ML estimates for real and hypothetical materials.

formula, space group, case, method, remark, result
Li2MgO2, "P6_3/mmc, No. 194", (10-10) face, an ML model of the study of adsorption in HSE06 (starting from r2SCAN's structures), -, HSE06 ΔE_ads(N) 2.36 eV
chalcopyrite BeGeAs2, -, Al on the Be site (Al(Be)), ML-r2SCAN with HSE06 band edges, further charges may be stable, ε(+/0) − E_v 1.30 eV
AlGaN2(0001) covered by Li, -, -, ML-DFT (r2SCAN), -, interface energy per unit area 0.11 J/m^2
a-Hf18.7Si8.3Ca7.2Al1.8O64, -, -, ML-r2SCAN+rVV10, a learned potential made the glass, ΔE_form -3.48 eV atom⁻¹
film of Os(0001) on diamond-structured C(111), -, -, ML-r2SCAN+rVV10 with HSE06 band edges, -, Schottky barrier Φ_n 4.09 eV
monolayer arsenene in contact with TaN(100), -, -, ML-r2SCAN+rVV10, -, unrelaxed work of separation W_sep 2.26 J/m^2
Zn4GeS6, Cc, -, ML-DFT (r2SCAN), -, electron effective mass 0.263 m0
Sr12CaPd, "P3m1, No. 156", (01-12) face, ML-DFT (r2SCAN), -, E_vac − E_F 2.59 eV
amorphous SnSi alloy (atomic ratio Sn:Si = 81:19), -, -, ML-r2SCAN with HSE06's shift, a learned potential made the glass; this method failed a lab check, predicted Tauc band gap 0.46 eV
RbW2O5(AsO4), "P2_12_12_1, No. 19", -, ML-DFT (r2SCAN), -, E_f -2.09 eV atom⁻¹
CaSnSe2, "Cmcm, No. 63", (131) face, ML-DFT (r2SCAN), -, ionisation energy 4.22 eV
a-Hf17.5Al9.8Ti4.2Si3.5O65, -, -, ML-r2SCAN+rVV10, a learned potential made the glass, ρ 6.64 g/cc
amorphous Ni54Ba30Zr16 oxide, -, -, ML-DFT (r2SCAN), a learned potential made the glass, total dielectric constant (electronic + ionic) 14.5
Sn3GeW4O16, "P-1, No. 2", "neutral vacant Sn site (Va(Sn)), Sn-rich", ML-DFT (r2SCAN), -, defect formation energy 2.91 eV
"BaTi0.25Zr0.75O3/PbTiO3 interface, strained to KNbO3 (001)", -, -, an ML model of a dielectric-dependent hybrid+SOC, this method failed a lab check, CBM of the second layer relative to the first layer -0.71 eV
amorphous SiO2/HfO2 with an oxide layer of 50% Ce and 50% Sm, -, -, ML-DFT (r2SCAN), a learned potential made the glass; this method failed a lab check; the HfO2 is largely crystalline, V_t shift -0.480 V